* rock-salt KF (100)/orthorhombic Ag2O3 (110) interface: ML-r²SCAN+rVV10 (remark: this method failed a lab check) interfacial work of separation 0.54 J/m2
* monoclinic Gd3BiO3 (100)/tetragonal Cu2HgSiTe4 (110) heterostructure: ML-r²SCAN+rVV10 with HSE06 band edges (remark: 4f levels left out) band offset VBM(Gd3BiO3) − VBM(Cu2HgSiTe4) 0.98 eV
* Tl(0001) on KCl(001) (rock salt structure): ML-r²SCAN+rVV10 with HSE06 band edges Schottky barrier Φn 2.54 eV
* Hg1 Li2 Se4 Sn1 [Pmn21]: ML-r²SCAN+rVV10 elastic shear modulus 12.6 GPa
* Sr4BAsS4 [P63mc]: ML-r²SCAN+rVV10 ΔHf -1.92 eV per atom
* (100)-oriented Bi2 Pd4 Sb2 Zr3 surface [I-42m], from the bulk band edges: ML-HSE06 hybrid DFT valence band maximum below the vacuum level 4.26 eV
* amorphous 50SiO2·26TiO2·24ZnO: ML-r2SCAN meta-GGA (remark: a learned potential made the glass) static k value 8.7
* a-Sc0.82Li0.18O1.027N0.196: ML-r²SCAN+rVV10 (remark: a learned potential made the glass) formation energy per atom -3.25 eV per atom
* amorphous Fe51B24Co25: ML-r2SCAN meta-GGA (remark: a learned potential made the glass; the modulus is about 15% above a fully relaxed glass's) Young's modulus E 187 GPa
* Ag2 Se4 Si1 Zn1 [Pmn21], Ag_Zn, under the most favorable growth conditions for the defect: ML-r²SCAN with HSE06 band edges (remark: further charges may be stable) formation energy with the Fermi level at midgap -0.13 eV
* (010)-oriented Cl2 Cu1 F2 Ra1 surface [Cmc21]: ML-r2SCAN meta-GGA valence band maximum below the vacuum level 6.66 eV
* a-Co24Ta16B22H38 (2.820 g/cm3): ML-r²SCAN+rVV10 (remark: a learned potential made the glass) formation energy per atom 0.15 eV per atom
* CsCu2Au3 [P6/mmm], (10-12) surface: ML-r2SCAN meta-GGA surface energy σ 0.58 J/m2
* bcc Mo (100)/rhombohedral Ge4As2Te7 (0001) interface: ML-r²SCAN+rVV10 (remark: this method failed a lab check) interfacial work of separation 2.69 J/m2
* monocalcium aluminate-II, Pm_Ca, under the most favorable growth conditions for the defect: ML-r²SCAN with HSE06 band edges (remark: further charges may be stable) formation energy with the Fermi level at midgap -1.14 eV
* PbTiO3–LaScO3 heterointerface, strained to SrHfO3 (001): an ML model of a dielectric-dependent hybrid + SOC (remark: this method failed a lab check) band offset CBM(LaScO3) − CBM(PbTiO3) 2.80 eV
* Ti3Al2Cu4 [Imm2]: ML-r2SCAN meta-GGA elastic shear modulus 69 GPa
* (001)-oriented Ca1 H1 In1 O6 Te1 surface [P21]: ML-r²SCAN+D4 valence band maximum below the vacuum level 6.41 eV
* Si1−xGex (x = 0.03125)–Zn heterointerface, strained to Si0.25Ge0.75 (001): ML-HSE06 + SOC (remark: this method failed a lab check) band offset CBM(Zn) − CBM(Si0.96875Ge0.03125) 0.56 eV
* (310)-oriented La1 Pt4 Zn1 surface [Cmmm]: an ML model of the study of adsorption in HSE06 (starting from r²SCAN's structures) H adsorption energy (HSE06) -0.81 eV
* GaP (100) with a ScSe overlayer: ML-r2SCAN meta-GGA interface energy 0.12 J/m2
* a-As18Te62Se20: ML-r²SCAN+rVV10 (remark: a learned potential made the glass) mass density (ρ) 5.34 g/cm3
* 6H-SiC (0001) with a CaSi overlayer: ML-r2SCAN meta-GGA interface energy 1.91 J/m2
* ThV6Ge3N4 [P63/mcm]: ML-r²SCAN, from the Fermi surface average plasma frequency 2.24 eV